Estimates, from a fitted model

# ML-estimated forbidden gap [electron volts]; ML-estimated thermal conductivity κ [W/(cm K)]; ML-estimated bulk modulus [GPa]; ML-estimated Young's modulus [GPa]
TlGeSbS₅ = 2.07 0.009 21.7 31
Cu₂GeSe₁.₃₇S₁.₆₃ = 1.34 0.015 72 74
Ag₃CoC₆O₆ = 2.91 0.014 34.3 40
Al₀.₉₉Ga₀.₀₁As₀.₅₆Sb₀.₄₄ (F4̄3m, cubic) = 1.66 0.19 66 90
MoK₃O₄F = 4.66 0.014 28.7 36
Ce₀.₇Tb₀.₃B₆₆ = 0.87 0.51 199 380
Rb3NaPb3Se8 = 1.35 0.0046 18.9 26
Cs₄Cu₂.₉₂Ag₀.₀₈Ge₉S₁₇ = 2.07 0.0078 24.6 35